La3In–Ga2AsP (110) interface by ML-r²SCAN → interfacial energy σ -2.0 J/m²